# Predictions of a model fitted to DFT for possibly hypothetical materials

α-In₂Se₃ monolayer (tetrahedral In down) contacted by IrTe₂; ML-r2SCAN+rVV10 with HSE06 band edges (remark: this method failed a lab check); Φ_Bn 0.96 eV
monolayer HfS2 on TaC(100); ML-r2SCAN+rVV10 with HSE06 band edges (remark: this method failed a lab check); Φ_Bn 0.25 eV
monolayer SnSe on HfTe2; ML-r2SCAN+rVV10 with HSE06 band edges (remark: this method failed a lab check); Φ_Bn 1.44 eV
h-BN monolayer contacted by NiSi₂(110); ML-r2SCAN+rVV10 with HSE06 band edges (remark: this method failed a lab check); Φ_Bn 3.38 eV
monolayer SnSe on ZrSiSe; ML-r2SCAN+rVV10 with HSE06 band edges (remark: this method failed a lab check); Φ_Bn 1.40 eV
monolayer BiOI on Sn(101); ML-r2SCAN+rVV10 with HSE06 band edges (remark: this method failed a lab check); Φ_Bn -0.37 eV
MoSe₂ monolayer contacted by Pd(100); ML-r2SCAN+rVV10 with HSE06 band edges (remark: this method failed a lab check); Φ_Bn 0.99 eV
MoSi₂N₄ monolayer contacted by Ga(010); ML-r2SCAN+rVV10 with HSE06 band edges (remark: this method failed a lab check); Φ_Bn 0.79 eV
GaSe monolayer contacted by WSi₂(110); ML-r2SCAN+rVV10 with HSE06 band edges (remark: this method failed a lab check); Φ_Bn 0.68 eV
monolayer WSSe (Se side down) on Tl(10-10); ML-r2SCAN+rVV10 with HSE06 band edges (remark: this method failed a lab check); Φ_Bn 0.59 eV
monolayer PtSe2 on Zr(10-10); ML-r2SCAN+rVV10 with HSE06 band edges (remark: this method failed a lab check); Φ_Bn 1.66 eV
GaSe monolayer contacted by TiS₂; ML-r2SCAN+rVV10 with HSE06 band edges (remark: this method failed a lab check); Φ_Bn 2.39 eV
BiOBr monolayer contacted by Cu₃Au(111); ML-r2SCAN+rVV10 with HSE06 band edges (remark: this method failed a lab check); Φ_Bn -0.33 eV
WSi₂N₄ monolayer contacted by AuAl₂(111); ML-r2SCAN+rVV10 with HSE06 band edges (remark: this method failed a lab check); Φ_Bn 0.97 eV
SnSe monolayer contacted by Ag(110); ML-r2SCAN+rVV10 with HSE06 band edges (remark: this method failed a lab check); Φ_Bn 0.58 eV
MoSi₂N₄ monolayer contacted by Ni(100); ML-r2SCAN+rVV10 with HSE06 band edges (remark: this method failed a lab check); Φ_Bn 0.01 eV
monolayer PdSe2 on Ru(10-11); ML-r2SCAN+rVV10 with HSE06 band edges (remark: this method failed a lab check); Φ_Bn 1.14 eV
MoS₂ monolayer contacted by HfSiS; ML-r2SCAN+rVV10 with HSE06 band edges (remark: this method failed a lab check); Φ_Bn 0.66 eV
ZrS₃ monolayer contacted by Cd(101̄0); ML-r2SCAN+rVV10 with HSE06 band edges (remark: this method failed a lab check); Φ_Bn 0.05 eV
PdS₂ monolayer contacted by HfSiS; ML-r2SCAN+rVV10 with HSE06 band edges (remark: this method failed a lab check); Φ_Bn 0.76 eV
MoTe₂ monolayer contacted by Ti₂CCl₂; ML-r2SCAN+rVV10 with HSE06 band edges (remark: this method failed a lab check); Φ_Bn 0.96 eV
HfS₂ monolayer contacted by In(001); ML-r2SCAN+rVV10 with HSE06 band edges (remark: this method failed a lab check); Φ_Bn 0.27 eV
monolayer PtTe2 on Ru(10-11); ML-r2SCAN+rVV10 with HSE06 band edges (remark: this method failed a lab check); Φ_Bn 1.07 eV
monolayer PtS2 on Au(110); ML-r2SCAN+rVV10 with HSE06 band edges (remark: this method failed a lab check); Φ_Bn 0.84 eV
Bi₂Te₃ monolayer contacted by Td-MoTe₂; ML-r2SCAN+rVV10 with HSE06 band edges (remark: this method failed a lab check); Φ_Bn -0.20 eV
antimonene monolayer contacted by Mg(101̄0); ML-r2SCAN+rVV10 with HSE06 band edges (remark: this method failed a lab check); Φ_Bn 0.65 eV
monolayer HfSe2 on Ga(010); ML-r2SCAN+rVV10 with HSE06 band edges (remark: this method failed a lab check); Φ_Bn 0.22 eV
PtTe₂ monolayer contacted by As(0001); ML-r2SCAN+rVV10 with HSE06 band edges (remark: this method failed a lab check); Φ_Bn 0.44 eV
Bi₂Se₃ monolayer contacted by NbC(100); ML-r2SCAN+rVV10 with HSE06 band edges (remark: this method failed a lab check); Φ_Bn -0.89 eV
SnSe₂ monolayer contacted by Zr(0001); ML-r2SCAN+rVV10 with HSE06 band edges (remark: this method failed a lab check); Φ_Bn 0.60 eV
monolayer BiOI on Td-WTe2; ML-r2SCAN+rVV10 with HSE06 band edges (remark: this method failed a lab check); Φ_Bn -0.10 eV
ZrS₃ monolayer contacted by Ti₂CCl₂; ML-r2SCAN+rVV10 with HSE06 band edges (remark: this method failed a lab check); Φ_Bn 0.23 eV